Compound; Theory; E_vac − E_VBM [eV]
LuAP perovskite(121); ML-r2SCAN+rVV10; 6.72